# Learned estimates of DFT results for real and hypothetical materials (not first-principles results)

Within ML-r2SCAN, the (110) face of GdCo$_2$B$_2$C (I4/mmm, tetragonal) is found to have a workfunction of 3.55 eV. Within ML-r2SCAN, AgSe$_2$O$_7$ (P$\bar{1}$, triclinic) (300 K) is found to have a κ$_L$ (isotopically pure) of 1.25 W/(m K).